GaPO4(0001) [P3121] grown on SnO2(101) [P42/mnm], fit 2; ML-r²SCAN+rVV10 with HSE06 band edges; valence band offset Ev(GaPO4) − Ev(SnO2): -0.6 eV